ML estimates for real and hypothetical materials (not calculations).

- TbBi2O4Br (space group P4/mmm), Se on Br's site, in the growth that favours it most: ML-r²SCAN with HSE06 band edges (remark: further charges may be stable) formation energy ΔE_f with the Fermi level at the center of the bandgap 0.45 eV
- MgBa3O4 (space group Pmc21, No. 26), N at the O position (N_O), defect formation energy minimized over growth conditions: ML-r²SCAN with HSE06 band edges (remark: further charges may be stable) formation energy ΔE_f with the Fermi level at the center of the bandgap 1.40 eV
- AlLiSi2O6 (space group C2/c, No. 15), Ga at the Al position (Ga_Al), defect formation energy minimized over growth conditions: ML-r²SCAN with HSE06 band edges (remark: further charges may be stable) formation energy ΔE_f with the Fermi level at the center of the bandgap 0.03 eV
- MgP2O6 (space group C2/c, No. 15), F at the O position (F_O), defect formation energy minimized over growth conditions: ML-r²SCAN with HSE06 band edges (remark: further charges may be stable) formation energy ΔE_f with the Fermi level at the center of the bandgap 1.13 eV
- CaLaAgTe3 (space group P21/m), In on La's site, in the growth that favours it most: ML-r²SCAN+rVV10 with HSE06 band edges (remark: further charges may be stable) formation energy ΔE_f with the Fermi level at the center of the bandgap 0.90 eV
- SrZrP2O8 (space group P-1, No. 2), Ho at the Sr position (Ho_Sr), defect formation energy minimized over growth conditions: ML-r²SCAN with HSE06 band edges (remark: further charges may be stable) formation energy ΔE_f with the Fermi level at the center of the bandgap 0.53 eV
- BeP2S6 (space group C2/c, No. 15), F at the S position (F_S), defect formation energy minimized over growth conditions: ML-r²SCAN with HSE06 band edges (remark: further charges may be stable) formation energy ΔE_f with the Fermi level at the center of the bandgap 1.36 eV
- Li3BS3 (space group Pnma, No. 62), N at the S position (N_S), defect formation energy minimized over growth conditions: ML-r²SCAN with HSE06 band edges (remark: further charges may be stable) formation energy ΔE_f with the Fermi level at the center of the bandgap 3.07 eV
- W2La2O9 (space group P-1, No. 2), Sc interstitial (Sc_i): an ML model of the study of a defect (r²SCAN, against HSE06's band edges) (remark: further charges may be stable) ΔE_f of the defect at midgap under optimal growth conditions for its formation -0.84 eV
- Cd4OS3 (space group Pmn21, No. 31), Ag at the Cd position (Ag_Cd), defect formation energy minimized over growth conditions: ML-r²SCAN with HSE06 band edges (remark: further charges may be stable) formation energy ΔE_f with the Fermi level at the center of the bandgap 1.56 eV
- BiVO4 (space group Pbcn), F on O's site, in the growth that favours it most: ML-r²SCAN with HSE06 band edges (remark: further charges may be stable) formation energy ΔE_f with the Fermi level at the center of the bandgap -0.34 eV
- As6S (space group C2, No. 5), H interstitial (H_i): an ML model of the study of a defect (r²SCAN+rVV10, against HSE06's band edges) (remark: further charges may be stable) ΔE_f of the defect at midgap under optimal growth conditions for its formation 1.37 eV
- RbZn2HP2O8 (space group P-1, No. 2), In at the Zn position (In_Zn), defect formation energy minimized over growth conditions: ML-r²SCAN with HSE06 band edges (remark: further charges may be stable) formation energy ΔE_f with the Fermi level at the center of the bandgap 1.03 eV
- Mg4Te2OS (space group I-42m, No. 121), Se at the Te position (Se_Te): an ML model of the study of a defect (r²SCAN+rVV10, against HSE06's band edges, with one trapped carrier's self-interaction removed) (remark: further charges may be stable) ΔE_f of the defect at midgap under optimal growth conditions for its formation -0.09 eV
- lisiguangite (PtCuBiS3), Dy at the Bi position (Dy_Bi), defect formation energy minimized over growth conditions: ML-r²SCAN with HSE06 band edges (remark: further charges may be stable) formation energy ΔE_f with the Fermi level at the center of the bandgap 0.93 eV
- Sn3S4F4 (space group C2/c, No. 15), native F interstitial (F_i): an ML model of the study of a defect (r²SCAN+rVV10, against HSE06's band edges) (remark: further charges may be stable) ΔE_f of the defect at midgap under optimal growth conditions for its formation 1.04 eV
- Ba2HfGeO6 (space group P4mm), O vacancy, in the growth that favours it most: ML-r²SCAN with HSE06 band edges (remark: further charges may be stable) formation energy ΔE_f with the Fermi level at the center of the bandgap 0.47 eV
- Mg3Te2S (space group P3m1, No. 156), antisite Te on the S sublattice (Te_S), defect formation energy minimized over growth conditions: ML-r²SCAN with HSE06 band edges (remark: further charges may be stable) formation energy ΔE_f with the Fermi level at the center of the bandgap -0.17 eV
- GaB7O12 (space group R-3, No. 148), Mg at the Ga position (Mg_Ga): an ML model of the study of a defect (r²SCAN, against HSE06's band edges) (remark: further charges may be stable) ΔE_f of the defect at midgap under optimal growth conditions for its formation -0.28 eV
- BiCa3As (space group Pmmn, No. 59), Te at the As position (Te_As): an ML model of the study of a defect (r²SCAN+rVV10, against HSE06's band edges) (remark: further charges may be stable) ΔE_f of the defect at midgap under optimal growth conditions for its formation 0.35 eV
- Ga7PrO12 (space group P-1), interstitial Ga, in the growth that favours it most: ML-r²SCAN with HSE06 band edges (remark: further charges may be stable) formation energy ΔE_f with the Fermi level at the center of the bandgap 0.38 eV
- Y2Ge2O7 (space group P21/m), P on Ge's site, in the growth that favours it most: ML-r²SCAN with HSE06 band edges (remark: further charges may be stable) formation energy ΔE_f with the Fermi level at the center of the bandgap -0.27 eV
- cubic antiperovskite Rb3OBr, C at the O position (C_O), defect formation energy minimized over growth conditions: ML-r²SCAN+rVV10 with HSE06 band edges (remark: further charges may be stable) formation energy ΔE_f with the Fermi level at the center of the bandgap 4.85 eV
- Fe2TiSi (space group Fm-3m), Al on Si's site, in the growth that favours it most: ML-r²SCAN with HSE06 band edges (remark: further charges may be stable) formation energy ΔE_f with the Fermi level at the center of the bandgap -0.31 eV